All results below come from a machine-learned surrogate that estimates what the named method would give; none is a calculation or measurement. Some random noise has been added.

At the ML-predicted HSE06 level, the pair binding strength (energy by which the neutral pair lies below its separate neutral constituents) for the nearest-neighbour pair of a single Nb atom replacing Ge and Cu at a site normally held by Si in SiGe is about 2.0 eV.
In this work, the total complex binding energy (summed formation energies of the neutral constituents minus that of the neutral cluster) for a monovacancy with two P and one N substituted in its first shell in germanium at the ML-predicted HSE06 level is 4.46 eV.
For the pairwise binding energy for one C atom in place of a host Ge atom as a nearest neighbour of a single Li interstitial in SiGe (remark: all defects neutral), the ML-predicted HSE06 value is -0.02 eV.
For reference, the ML-predicted HSE06 binding energy of the added interstitial for Si (Fd-3m) containing Cr at an interstitial site attached to a vacancy decorated with three N on adjacent substitutional sites (remark: all defects neutral) is 0.8 eV.
Turning to a defect pair in silicon with Al at a site normally held by Si next to Mo on a host lattice site (remark: all defects neutral), the ML-predicted HSE06 binding energy amounts to -0.10 eV.
For the defect in silicon made by adding one vanadium atom in an interstitial position to a vacancy with three N on neighbouring lattice sites (remark: all defects neutral), we find the ML-predicted HSE06 interstitial-to-cluster binding energy to be about 1.7 eV.
For interstitial Ta trapped by a vacancy whose nearest neighbours include two Ge in Si (Fd-3m), the ML-predicted HSE06 sequential binding energy (energy with which the preformed neutral cluster holds one further neutral interstitial) is 3.3 eV.
Estimated interstitial trapping energy (energy before capture minus energy after, neutral charge states throughout) for Si (Fd-3m) containing the Ni_i defect attached to a vacant site bordered by one Ga in substitutional positions (ML-predicted HSE06): 3.2 eV.
The pair binding energy (energy of the isolated neutral defects minus that of the neutral pair) obtained with ML-predicted HSE06 for N at an interstitial site in the first coordination shell of substitutional Sr on the Ge site in Ge is 1.78 eV.
The short answer is that the ML-predicted HSE06 defect binding energy (pair and separate parts all uncharged, positive means bound) for one vanadium atom in an interstitial position as a nearest neighbour of a single Pt atom replacing Si in silicon is 1.81 eV.
Applied to a defect pair in Ge with the Zr-on-Ge substitution next to one F atom in an interstitial position, ML-predicted HSE06 gives the binding energy (separated minus paired, all defects neutral) as 2.2 eV.
Modelling the Mn_i defect added to the Zn2V cluster in Ge (Fd-3m) with ML-predicted HSE06, one finds that the interstitial binding energy (relative to the existing neutral cluster and a distant neutral interstitial, positive if bound) is 2.0 eV.
For an extra Pt atom between lattice sites attached to the Sb2V complex in germanium, ML-predicted HSE06 gives the neutral-interstitial binding energy as 3.0 eV.
Next is a single Sc atom replacing Ge paired with Co substituting for Ge at nearest-neighbour distance in SiGe, ordered as zinc blende (the real alloy is random), where ML-predicted HSE06 puts the neutral-state binding energy at 0.9 eV.
If you need the binding energy (separated minus paired, all defects neutral) for N substituting for Si immediately neighbouring O occupying one Si site in SiGe, ordered as zinc blende (the real alloy is random), ML-predicted HSE06 gives 1.1 eV.
